Machine-learning estimates, not calculations

anatase titania, sulfur atom occupying an oxygen lattice site paired with a hydrogen interstitial defect by surrogate HSE06 (remark: shallow levels aren't counted) → charge-state transition level (+3/+1) under the CBM 1.54 eV
tetragonal SrTiO3 (I4/mcm), Mg on Ti's site next to Sn on Ti's site by surrogate HSE06 → E_bind (> 0 is attractive) for Mg_{Ti} (q = -2) + Sn_{Ti} (q = 0) → (Mg_{Ti}–Sn_{Ti}) (q = -2) -0.11 eV
wurtzite gallium(III) nitride, niobium atom occupying a gallium lattice site paired with a lithium interstitial defect by ML-predicted HSE06 → E_bind (> 0 is attractive) for p-type limit, EF = Ev -0.79 eV
zincblende gallium(III) arsenide (F-43m, No. 216), fluorine interstitial defect paired with a vanadium interstitial defect by estimated HSE06 → E_bind (> 0 is attractive) for F_{i} (q = -1) + vanadium_{i} (q = +2) → (F_{i}–vanadium_{i}) (q = +1) 0.96 eV
zircon-type hafnium orthosilicate (I4_1/amd, No. 141), Cu_{i} diffusion, net charge 0 by surrogate r2SCAN → migration barrier 0.14 eV
2H-molybdenum(IV) sulfide, nitrogen atom occupying a sulfur lattice site paired with a fluorine interstitial defect by ML-predicted HSE06 → E_bind (> 0 is attractive) for N_{S} (q = -1) + F_{i} (q = -1) → (N_{S}–F_{i}) (q = -2) -0.14 eV
rutile germanium oxide, gallium atom occupying a germanium lattice site paired with a potassium interstitial defect by ML-HSE06 → E_bind (> 0 is attractive) for Ga_{Ge} (q = -1) + K_{i} (q = +1) → (Ga_{Ge}–K_{i}) (q = 0) 0.54 eV
rhombohedral lanthanum aluminum oxide (R-3c, No. 167), iron atom occupying a lanthanum lattice site paired with a hydrogen interstitial defect by ML-predicted HSE06 (remark: shallow levels aren't counted) → charge-state transition level (0/−2) referenced to the VBM 4.28 eV
diamond cubic Si (Fd-3m), Pd on Si's site next to interstitial Mn by ML-estimated HSE06 → E_bind (> 0 is attractive) for neutral pair from neutral constituents 1.56 eV
ordered Hf0.5Zr0.5O2 (Pc, No. 7), phosphorus atom occupying a hafnium lattice site paired with a rhenium atom occupying a hafnium lattice site, alloy with ordered site occupancy by estimated HSE06 → E_bind (> 0 is attractive) for P_{Hf} (q = +1) + Re_{Hf} (q = +2) → (P_{Hf}–Re_{Hf}) (q = +3) 0.33 eV
alpha-Al2O3 (R-3c), As on Al's site next to Ga on O's site by estimated HSE06 (remark: shallow levels aren't counted) → charge-state transition level (−1/−2) under the CBM 1.88 eV
zincblende Si0.5Ge0.5, niobium atom occupying a silicon lattice site paired with a carbon interstitial defect, alloy with ordered site occupancy by ML-predicted HSE06 (remark: shallow levels aren't counted) → charge-state transition level (0/−1) referenced to the VBM 0.57 eV
m-zirconium oxide, silver atom occupying a zirconium lattice site paired with a chlorine interstitial defect by ML-HSE06 → E_bind (> 0 is attractive) for n-type limit, EF = Ec 0.27 eV
zinc-blende ZnSe (F-43m), As on Zn's site next to interstitial Cl by estimated HSE06 → E_bind (> 0 is attractive) for As_{Zn} (q = +1) + Cl_{i} (q = 0) → (As_{Zn}–Cl_{i}) (q = +1) 0.43 eV
C (Fd-3m), Be on C's site next to Te on C's site by estimated HSE06 → E_bind (> 0 is attractive) for Be_{C} (q = -1) + Te_{C} (q = +2) → (Be_{C}–Te_{C}) (q = +1) 4.53 eV
sinoite (disilicon dinitride oxide), boron atom occupying a silicon lattice site paired with a molybdenum atom occupying a silicon lattice site by estimated HSE06 → E_bind (> 0 is attractive) for neutral pair from neutral constituents 2.45 eV